| Compound | Space group | Functional | Remark | Result |
|---|---|---|---|---|
| Cu2MgGeSe3S | I-4m2 | ML-r2SCAN meta-GGA | - | estimated band gap 0.61 eV |
| a-Hf41.8O7.6N50.7 | - | ML-r²SCAN+rVV10 | a learned potential made the glass | density 10.48 g/cm³ |
| Tl2AgAsCl6 | I4/m | ML-HSEsol | - | electronic permittivity 4.75 |
| ZrSr deposited on a-HfSiO4 | - | ML-r2SCAN meta-GGA | a learned potential made the glass | unrelaxed work of separation 2.52 J/m² |